Surrogate-model predictions

Cmcm SrSn(001) on P4/nmm LaCuOSe(101) was studied in ML-estimated r²SCAN+rVV10 (remark: this method failed a lab check: work of separation), where its work of separation equals 0.73 J/m².
Fd-3m Si(100) on Aem2 Bi2TeO5(100) was studied in ML-estimated r²SCAN+rVV10, where its work of separation equals 1.85 J/m².
Pbam Ca2SnO4(010) on Pmc21 InGaN2(010) [wurtzite (10-10)] was studied in ML-estimated r²SCAN+rVV10, where its work of separation equals 1.69 J/m².
Within ML-estimated r²SCAN+rVV10, PdHg(111) with a Ru(0001) overlayer is found to have a work of separation of 3.08 J/m².